According to ML-r2SCAN with HSE06 band edges, F vacancy in AgPtF4 in I4/mcm (in the growth that favours it most) (remark: further charges may be stable) has a formation energy with the Fermi level at midgap of 1.16 eV.
At the ML model of the study of a defect (r2SCAN, against HSE06's band edges, with one trapped carrier's self-interaction removed) level, Ge substituting for Sr (Ge_Sr) in Sr3ScInSb4 in Pnnm (remark: further charges may be stable) shows a ΔH_f of the defect at E_F = E_VBM + E_g/2 in its most favorable growth limit of 1.37 eV.
At the ML-r2SCAN+rVV10 with HSE06 band edges level, La substituting for Sr (La_Sr) in Sr2MgBiSb in Cmc2_1 (at the chemical potential limit most favorable to the defect) (remark: further charges may be stable) shows a formation energy with the Fermi level at midgap of 0.15 eV.
According to an ML model of the study of a defect (r2SCAN, against HSE06's band edges), Pt substituting for Ga (Pt_Ga) in gallium(III) nitride (GaN) in P6_3mc (remark: further charges may be stable) has a ΔH_f of the defect at E_F = E_VBM + E_g/2 in its most favorable growth limit of 6.97 eV.
According to ML-r2SCAN with HSE06 band edges, La substituting for Gd (La_Gd) in Gd7TmMo12O48 in Cm (at the chemical potential limit most favorable to the defect) (remark: further charges may be stable) has a formation energy with the Fermi level at midgap of 0.22 eV.
According to an ML model of the study of a defect (r2SCAN, against HSE06's band edges), Cd on Al's site in Bi2Al4O9 in Pbam (remark: further charges may be stable) has a ΔH_f of the defect at E_F = E_VBM + E_g/2 in its most favorable growth limit of 1.52 eV.
According to ML-r2SCAN with HSE06 band edges, F substituting for O (F_O) in double perovskite strontium yttrium tantalate (at the chemical potential limit most favorable to the defect) (remark: further charges may be stable) has a formation energy with the Fermi level at midgap of -0.82 eV.
According to ML-r2SCAN+rVV10 with HSE06 band edges, F at an interstitial site (F_i) in Ga3InSb4 in P-43m (at the chemical potential limit most favorable to the defect) (remark: further charges may be stable) has a formation energy with the Fermi level at midgap of 1.06 eV.